Machine-learning estimates, not calculations

## P63/mcm Ti5Si3(10-11) on P-3m1 Ge2Sb2Te5(0001)
ML-estimated r²SCAN+rVV10 results
remark: this method failed a lab check: work of separation
work of separation: 2.16 J/m²

## SrPd$_2$(100)/vanadium monoboride (010) stack
ML-estimated r²SCAN+rVV10 results
work of separation: 3.13 J/m²